Calculated results with some random noise added

| Compound | Space group | Case | Theory | Result |
|---|---|---|---|---|
| diamond cubic silicon | #227 | Siᵢ–As_Si | approximate HSE | E(3+/+) - E_VBM 0.19 eV |
| polar orthorhombic hafnia | #29 | Y_Hf–N_O | approximate HSE | E(2+/+) - E_VBM 1.44 eV |